Estimated by a model fitted to DFT

crystal, theory, remark, work of separation [J/m²]
P6/mmm MgB2(10-10) on Pmc21 AlGaN2(100) [wurtzite (11-20)], ML-r2SCAN+rVV10, this method failed a lab check: work of separation, 2.7
Pnma HfSi (110)/P4/mmm FePd (001) stack, ML-r2SCAN+rVV10, -, 4.2
P63/mmc NbSe2 (0001)/Pm-3m MgPd (111) stack, ML-r2SCAN+rVV10, -, 1.5
P63/mmc Be (0001)/I4/mmm Cs2HgO2 (001) stack, ML-r2SCAN+rVV10, this method failed a lab check: work of separation, 0.5